Ge21Ga5Si6Te54Se14 glass by ML-HSE (remark: a learned potential made the glass) => estimated electronic band gap ignoring tail states 1.45 eV
Ge29As25Se46 glass by ML-r²SCAN+D3 (remark: a learned potential made the glass) => estimated electronic band gap ignoring tail states 1.47 eV
63.4SiO2–22Ta2O5–14.6TiO2 glass (mol%) by ML-HSE (remark: a learned potential made the glass) => estimated electronic band gap taking tail states into account 4.85 eV
Si$_{0.54}$Sc$_{0.28}$Al$_{0.12}$La$_{0.06}$O$_{x}$N$_{y}$ glass (N/(N+O) = 0.31) by ML-r²SCAN (remark: a learned potential made the glass) => estimated electronic band gap taking tail states into account 3.19 eV
62.1SiO2–20La2O3–17.9Al2O3 glass (mol%) by ML-HSE (remark: a learned potential made the glass) => estimated electronic band gap taking tail states into account 5.67 eV
amorphous Si51Mg35Ni14 oxide by ML-r²SCAN (remark: a learned potential made the glass) => estimated electronic band gap taking tail states into account 3.71 eV
amorphous Si56Sr36Sc8 oxide by ML-r²SCAN (remark: a learned potential made the glass) => estimated electronic band gap taking tail states into account 4.41 eV
Al0.51Si0.49O0.909N0.557 glass by ML-HSE (remark: a learned potential made the glass) => estimated electronic band gap taking tail states into account 4.32 eV
amorphous Ge16Si16Se42Te26 by ML-r²SCAN+D3 (remark: a learned potential made the glass) => estimated electronic band gap ignoring tail states 1.44 eV
amorphous Si64La36 oxynitride with 7% N by ML-r²SCAN (remark: a learned potential made the glass) => estimated electronic band gap taking tail states into account 3.96 eV
Si0.92Ta0.08O1.36N0.453 glass by ML-HSE (remark: a learned potential made the glass) => estimated electronic band gap taking tail states into account 3.70 eV
Ge20As6S74 glass by ML-r²SCAN+D3 (remark: a learned potential made the glass) => estimated electronic band gap ignoring tail states 2.44 eV
As29Sb16Te38S17 glass by ML-r²SCAN+D3 (remark: a learned potential made the glass) => estimated electronic band gap ignoring tail states 1.18 eV
amorphous Se35Si18As10Te37 by ML-r²SCAN+D3 (remark: a learned potential made the glass) => estimated electronic band gap ignoring tail states 1.45 eV
As26Ge18Ga13Te38Se5 glass by ML-HSE (remark: a learned potential made the glass) => estimated electronic band gap ignoring tail states 1.50 eV
49SiO2–26HfO2–25MgO glass (mol%) by ML-HSE (remark: a learned potential made the glass) => estimated electronic band gap taking tail states into account 5.57 eV